Estimates, from a fitted model

compound | ML-estimated high-frequency dielectric constant
CoIrO4: 11
KSnN: 6.2
K6Bi4O9: 3.7
CsCu3Cl7: 3.6
NiAl2S4: 6.0
Dy2Zr2O7: 4.2
Cu3NbS3.88Se0.12: 5.6
Mg0.97Fe0.03O: 3.0